Values estimated by a neural network for possibly hypothetical materials (not calculations):

## trigonal Mg3Ga2O4 (No. 164)
ML-DFT (r2SCAN) results
remark: without LO-TO splitting
maximum zone-center phonon frequency (no LO-TO splitting): 625 cm⁻¹

## amorphous Ga11As7S82
an ML model of a learned potential results
ρ: 2.42 g/cm³

## monoclinic K3LiRhO4 (001) surface (No. 15)
ML-DFT (r2SCAN) results
surface energy: 0.45 J/m^2

## tetragonal Co9Ge4B2 (No. 121)
ML-DFT (r2SCAN) results
enthalpy of formation: -0.08 eV per atom